| formula | space group | case | method | remark | IP [eV] |
|---|---|---|---|---|---|
| (100)-oriented Hg<sub>3</sub>O<sub>8</sub>V<sub>2</sub> surface | P2, no. 3 | - | ML-DFT-r2SCAN | - | 7.20 |
| Al31RhO48 | R3 | (02-21) surface | ML-DFT-r2SCAN | - | 5.60 |
| (001)-oriented Br<sub>2</sub>HfSe<sub>2</sub> surface | C2/m, no. 12 | - | ML-r2SCAN+rVV10 | - | 5.92 |
| (110)-oriented iodine(III) fluoride surface | Cmc2<sub>1</sub>, no. 36 | - | ML-r2SCAN+rVV10 | - | 7.89 |
| (100)-oriented rubidium perchlorate surface | F-43m, no. 216 | - | ML-DFT-r2SCAN | - | 7.42 |
| (011)-oriented cupric chromate surface | Pnma, no. 62 | - | ML-r2SCAN+U+rVV10 | - | 8.20 |
| (001)-oriented NaO<sub>8</sub>Ta<sub>3</sub> surface | P2<sub>1</sub>/c, no. 14 | - | ML-DFT-r2SCAN | - | 8.11 |
| (011)-oriented Cd<sub>3</sub>O<sub>6</sub>S<sub>6</sub>Sb<sub>6</sub>Se<sub>6</sub>Tm<sub>4</sub> surface | P-1, no. 2 | - | ML-r2SCAN+D4 | 4f levels left out | 5.45 |
| (102)-oriented O<sub>8</sub>Si<sub>3</sub>Sr<sub>2</sub> surface | P2<sub>1</sub>/c, no. 14 | - | ML-r2SCAN+rVV10 | - | 5.07 |
| (031)-oriented As<sub>4</sub>CdZn surface | F222, no. 22 | - | ML-DFT-r2SCAN | - | 4.98 |
| (10-10)-oriented Al<sub>4</sub>Ca<sub>3</sub>O<sub>18</sub>Sr<sub>3</sub>Te<sub>2</sub> surface | P321, no. 150 | - | ML-DFT-r2SCAN | - | 5.97 |
| (010)-oriented CaCu<sub>2</sub>O<sub>2</sub> surface | Pnma, no. 62 | - | ML-DFT-r2SCAN | - | 4.01 |
| CsLaAl4CTe2Se4 | I-4m2 | (100) surface | ML-DFT-r2SCAN | - | 5.30 |
| Dy₃CoO₆(110) surface | Cmc2₁ | - | ML-DFT-r2SCAN | 4f levels left out | 4.57 |
| TbHfTaN4 | Pnma | (201) surface | ML-DFT-r2SCAN | 4f levels left out | 4.51 |
| (001)-oriented CuGa<sub>5</sub>Te<sub>8</sub> surface | P-42m, no. 111 | - | ML-DFT-r2SCAN | - | 5.16 |
| RaTe | Fm-3m | (100) surface | ML-r2SCAN+rVV10 | - | 4.45 |
| (010)-oriented CH<sub>5</sub>PO<sub>3</sub>N<sub>2</sub> surface | P-1, no. 2 | - | ML-r2SCAN+rVV10 | - | 6.40 |
| (001)-oriented Ce<sub>2</sub>MnO<sub>16</sub>Ti<sub>2</sub>V<sub>6</sub> surface | P-1, no. 2 | - | ML-r2SCAN+U | - | 3.77 |
| (101)-oriented FrNiO<sub>2</sub> surface | Cmce, no. 64 | - | ML-DFT-r2SCAN | - | 3.37 |
| (010)-oriented Bi<sub>3</sub>LaO<sub>36</sub>Ta<sub>12</sub> surface | Cm, no. 8 | - | ML-DFT-r2SCAN | - | 7.02 |
| (001)-oriented Cu<sub>7</sub>K<sub>7</sub>Te<sub>16</sub> surface | P-1, no. 2 | - | ML-r2SCAN+U | - | 4.20 |
| (20-1)-oriented Br<sub>6</sub>O<sub>2</sub>Pb<sub>5</sub> surface | C2/m, no. 12 | - | ML-r2SCAN+rVV10 | - | 6.59 |
| CdAuS2 | P-1 | (010) surface | ML-r2SCAN+rVV10 | - | 5.66 |
| (110)-oriented yttrium sesquioxide surface | Pccn, no. 56 | - | ML-r2SCAN+rVV10 | - | 5.44 |
| (001)-oriented Ca<sub>4</sub>Cl<sub>5</sub>N surface | C2/m, no. 12 | - | ML-DFT-r2SCAN | - | 5.82 |
| Na2ZnF4 | P21/c | (10-2) surface | ML-r2SCAN+U+rVV10 | - | 7.17 |
| Ga4SiC4 | Pnma | (011) surface | ML-DFT-r2SCAN | - | 4.34 |
| (10-11)-oriented NNa<sub>2</sub>O<sub>6</sub>V surface | R-3c, no. 167 | - | ML-DFT-r2SCAN | - | 6.24 |
| (100)-oriented sodium iodide surface | C2/c, no. 15 | - | ML-r2SCAN+rVV10 | - | 6.31 |
| (011)-oriented MnO<sub>2</sub>Sr surface | P2<sub>1</sub>/c, no. 14 | - | ML-r2SCAN+U | - | 3.24 |
| NaMgCd3InO6 | C2 | (201) surface | ML-DFT-r2SCAN | - | 5.06 |